These calculated values have been blurred a little, so none is exact.

Here the binding energy for neutral defects (isolated defects minus complex) for Ba on Hf's site next to Lu on Hf's site in monoclinic HfO2 (P21/c) (remark: the host may rearrange around Ba_Hf–Lu_Hf(0); the host may rearrange around Ba_Hf(0)) is given by approximate HSE06 as about 0.54 eV.
Estimated metastable acceptor ionization energy (0/1−) for the complex formed by an oxygen vacancy and fluorine on the oxygen site in sinoite (disilicon dinitride oxide) (approximate HSE06): 2.9 eV.
The metastable ε(2+/1+) − Ev that approximate r²SCAN assigns to the complex formed by a hydrogen interstitial and fluorine on the oxygen site in sapphire (alumina) is 5.17 eV.
In approximate HSE06, the metastable Ec − ε(0/1−) associated with the complex formed by an yttrium vacancy and zirconium on the yttrium site in C-type yttrium oxide is 4.27 eV.
